These calculated values have been blurred a little, so none is exact

Al on interstitial sites carrying total charge +3 in anatase TiO2 was studied in approximate r2SCAN, where its diffusion barrier (in all three dimensions) equals 0.82 eV.

Within approximate r2SCAN, Ag on interstitial sites carrying total charge +1 in 3C-SiC is found to have a hopping barrier for long-range diffusion (in all three dimensions) of 1.15 eV.

C_int carrying total charge +2 in In0.5Ga0.5As, with In and Ga in alternate (001) planes (the real alloy is mostly random) was studied in approximate HSE06, where its activation energy for migration (within the (0 0 1) plane) equals 1.29 eV.

Within approximate r2SCAN, tin hopping via vacancies in TiC [Fm-3m] (rock-salt, on Ti's site, paired with a vacancy of Ti) (remark: The search reached its limit of time before it had tried every likely hop, so a lower path is likelier than usual; In r2SCAN the search met a form with two or more host atoms on other elements' sites, 4.6 eV under the path's top; The C atoms round a vacancy of Ti can bond to each other in many ways, of which a search meets only some) is found to have a migration barrier (in all three dimensions) of 5.26 eV.

Within approximate HSE06, the Ti_Be-V_Be pair, q = 0 in BeO [P63mc] (wurtzite) is found to have a migration barrier (within the (0 0 1) plane) of 2.41 eV.

Within approximate r2SCAN, the Cr interstitial [+1] in ZnS (zinc-blende, unpaired electrons: 5) is found to have an energy barrier for diffusion (excluding formation) (in all three dimensions) of 0.74 eV.

Within approximate HSE06, the Sb interstitial in charge state +1 in zinc-blende ZnTe is found to have an activation energy for migration (in all three dimensions) of 0.51 eV.

Within approximate r2SCAN, La_int with charge +3 in θ-Al2O3 is found to have a rate-limiting migration barrier (along [0 1 0]) of 1.9 eV.

Within approximate HSE06, the interstitial W atom [+6] in HfSiO4 (zircon-type) is found to have a long-range migration barrier (along [0 0 1]) of 1.54 eV.

As(i) [+5] in rhombohedral LiTaO3 was studied in approximate HSE06 (remark: The lowest form's or the saddle's largest moves, in the smaller cell and then in HSE06, add up to over 0.8 Å, so HSE06's value is less sure), where its diffusion barrier (in all three dimensions) equals 3.28 eV.

Within approximate HSE06, Mo in interstitial configuration, q = +2 in LaAlO3 (rhombohedral, unpaired electrons: 4) (remark: If the spin changes on the way, to 2 unpaired electrons, the barrier in r2SCAN could be as low as 0.89 eV; If the spin changes on the way, to 2 unpaired electrons, the barrier in HSE06 could be as low as 0.89 eV; If the spin changes on the way, to 0 unpaired electrons, the barrier in r2SCAN in the smaller cell could be as low as 1.03 eV; In r2SCAN, in the smaller cell, this record's own spin lies at only 1.24 eV at the highest saddle of the path with 0 unpaired electrons) is found to have an activation energy for migration (in all three dimensions) of 1.97 eV.

Cl_i with charge -1 in WSe2 (bulk 2H) was studied in approximate HSE06 (remark: r2SCAN's barrier changed by -0.29 eV from the smaller supercell to the larger, so it may not be converged in the cell's size), where its diffusion barrier (within the (0 0 1) plane) equals 1.86 eV.

Within approximate HSE06, the +1 state of F on the O site paired with a O vacancy in SnO (tetragonal) is found to have a hopping barrier for long-range diffusion (within the (0 0 1) plane) of 1.49 eV.

Li migration by the interstitial mechanism in C [Fd-3m] (diamond-cubic, charge +1) was studied in approximate r2SCAN, where its migration barrier (in all three dimensions) equals 1.41 eV.

Within approximate r2SCAN, the +2 state of interstitial Cu atoms in fluorite CaF2 (unpaired electrons: 1) is found to have a migration barrier (in all three dimensions) of 1.85 eV.

Within approximate r2SCAN, Cr migration by the interstitial mechanism in GeO2 [P3121] (α-quartz, charge +3, unpaired electrons: 3) is found to have a migration enthalpy (along [0 0 1]) of 0.79 eV.

Within approximate r2SCAN, K(i), q = +1 in BAs [F-43m] (zinc-blende) is found to have a long-range migration barrier (in all three dimensions) of 1.35 eV.

Interstitially diffusing In, q = +1 in Si3N4 [P63/m] (β-phase) was studied in approximate r2SCAN, where its rate-limiting migration barrier (along [0 0 1]) equals 0.2 eV.

Interstitial Cr atoms in the 0 charge state in SiO2 (α-quartz, unpaired electrons: 4) was studied in approximate r2SCAN, where its migration enthalpy (along [0 0 1]) equals 0.61 eV.

P_Si with a neighbouring V_Si in NiSi (orthorhombic) was studied in approximate r2SCAN, where its hopping barrier for long-range diffusion (at least along [0 1 0]) equals 1.32 eV.

S migration by the vacancy mechanism in AlN [P63mc] (wurtzite, on N's site, paired with a vacancy of N, charge +2) was studied in approximate r2SCAN (remark: The guest and the vacancy have formal charges of one sign, so they may repel, and be kept together only by the definition), where its activation energy for migration (within the (0 0 1) plane) equals 4.69 eV.

Within approximate HSE06, Sn migration by the interstitial mechanism in Si [Fd-3m] (diamond-cubic, charge 0) (remark: In r2SCAN a form with the displaced host atom further from the guest, or the host further rearranged, lies up to 0.1 eV below the lowest compact form) is found to have a hopping barrier for long-range diffusion (in all three dimensions) of 0.96 eV.

The -1 state of the Sb interstitial in GaN [P63mc] (wurtzite) was studied in approximate r2SCAN (remark: In r2SCAN a form with the displaced host atom further from the guest, or the host further rearranged, lies up to 0.3 eV below the lowest compact form), where its activation energy for migration (within the (0 0 1) plane) equals 2.7 eV.

Si on Ga moving with a neighbouring V_Ga carrying total charge -2 in GaP [F-43m] (zinc-blende) was studied in approximate r2SCAN, where its hopping barrier for long-range diffusion (in all three dimensions) equals 2.7 eV.

Within approximate HSE06, the interstitial F atom in the -1 charge state in bulk 2H-WS2 (remark: r2SCAN's barrier changed by -0.12 eV from the smaller supercell to the larger, so it may not be converged in the cell's size) is found to have a diffusion barrier (within the (0 0 1) plane) of 1.22 eV.

The Ag_Co-V_Co pair in fluorite-type CoSi2 was studied in approximate r2SCAN, where its energy barrier for diffusion (excluding formation) (in all three dimensions) equals 2.04 eV.

F atom at an interstitial site [+1] in ZrO2 (monoclinic) was studied in approximate r2SCAN (remark: The r2SCAN search in 96 sites also met a path whose top is at only about 1.8 eV; The lowest form's or the saddle's largest moves, in the smaller cell and then in HSE06, add up to over 0.8 Å, so HSE06's value is less sure; At the highest saddle the closed shell isn't the lowest electronic state; If the spin changes on the way, to 2 unpaired electrons, the barrier in r2SCAN could be as low as 1.91 eV), where its migration energy (within the (1 0 0) plane) equals 2.53 eV.

Within approximate r2SCAN, C interstitial in Nb [Im-3m] (bcc) is found to have a long-range migration barrier (in all three dimensions) of 1.43 eV.

The Na interstitial in the +1 charge state in GaSb (zinc-blende) was studied in approximate HSE06, where its hopping barrier for long-range diffusion (in all three dimensions) equals 0.92 eV.

Si on the Au site paired with a Au vacancy in fcc Au was studied in approximate r2SCAN, where its migration energy (in all three dimensions) equals 0.15 eV.

The Ni_Mo–V_Mo complex in bcc Mo was studied in approximate r2SCAN, where its hopping barrier for long-range diffusion (in all three dimensions) equals 1.84 eV.

The 0 state of C substituting O and migrating via a O vacancy in In2O3 (bixbyite) was studied in approximate r2SCAN (remark: r2SCAN's barrier changed by -0.36 eV from the smaller supercell to the larger, so it may not be converged in the cell's size), where its migration barrier (at least along [1 1 1]) equals 2.2 eV.